Machine-learning estimates, not calculations

P42/mnm FeF2(001) on I4/mmm Ca4As2O(001) by ML-predicted r²SCAN+rVV10 => work of separation 2.17 J/m²
P4/mbm V3B2(110) on Fm-3m YSe(100) by ML-predicted r²SCAN+rVV10 => work of separation 2.57 J/m²
ZrCl2(0001) covered by ZrNi3(0001) by ML-predicted r²SCAN+rVV10 (remark: this method failed a lab check: work of separation) => work of separation 0.38 J/m²
Pm-3m FeNi3(110) on Fm-3m Pt(111) by ML-predicted r²SCAN+rVV10 => work of separation 4.86 J/m²
I4/mmm TiH2(101) on R-3c TeO3(01-12) by ML-predicted r²SCAN+rVV10 (remark: this method failed a lab check: work of separation) => work of separation 5.54 J/m²
ZrSi(001) covered by TiSi(001) by ML-predicted r²SCAN+rVV10 => work of separation 2.57 J/m²
Ti5Si3(0001) covered by TaIrTe4(001) by ML-predicted r²SCAN+rVV10 => work of separation 1.67 J/m²
MgAl2O4(111) covered by NbRh3(110) by ML-predicted r²SCAN+rVV10 (remark: this method failed a lab check: work of separation) => work of separation 2.87 J/m²
Pt(001) on SiO2(110) (rutile structure) by ML-predicted r²SCAN+rVV10 (remark: this method failed a lab check: a work of adhesion's change between two substrates) => work of separation 0.95 J/m²
TaTe2(20-1) covered by Pd3Sn(111) by ML-predicted r²SCAN+rVV10 => work of separation 1.13 J/m²
Hf5Ge3(10-10) covered by PtSi(101) by ML-predicted r²SCAN+rVV10 => work of separation 3.89 J/m²
NaF(110) covered by Pb(001) by ML-predicted r²SCAN+rVV10 (remark: this method failed a lab check: a work of adhesion's change between two substrates) => work of separation 0.31 J/m²
MoSe2(0001) covered by ThOSe(001) by ML-predicted r²SCAN+rVV10 => work of separation 0.28 J/m²
LaNi2(100) covered by YIr2(100) by ML-predicted r²SCAN+rVV10 => work of separation 4.33 J/m²
Nb-terminated NbB2(0001) covered by Hf(0001) by ML-predicted r²SCAN+rVV10 (remark: this method has passed no lab check, and failed one on pairs that react) => work of separation 4.67 J/m²
hexagonal ZnS(10-10) [4H polytype] covered by TaB(111) by ML-predicted r²SCAN+rVV10 (remark: this method failed a lab check: work of separation) => work of separation 1.5 J/m²
PtTe(0001) covered by Yb(110) by ML-predicted r²SCAN+rVV10 => work of separation 2.02 J/m²
SrMg(110) covered by Nb3B2(111) by ML-predicted r²SCAN+rVV10 => work of separation 2.5 J/m²
rhombohedral InSe(0001) covered by Th(111) by ML-predicted r²SCAN+rVV10 (remark: this method failed a lab check: work of separation) => work of separation 1.32 J/m²
CaTiO3(010) covered by Pd4S(100) by ML-predicted r²SCAN+rVV10 (remark: this method failed a lab check: work of separation) => work of separation 1.45 J/m²
Ni2Si(001) covered by LaSn3(100) by ML-predicted r²SCAN+rVV10 => work of separation 2.5 J/m²
ZrMo2(100) covered by HoTe(100) by ML-predicted r²SCAN+rVV10 => work of separation 2.24 J/m²
Zr2Si(101) covered by Pt2Ge3(100) by ML-predicted r²SCAN+rVV10 => work of separation 3.87 J/m²
hexagonal Si3N4(10-10) covered by Ag2SO4(001) by ML-predicted r²SCAN+rVV10 => work of separation 1.75 J/m²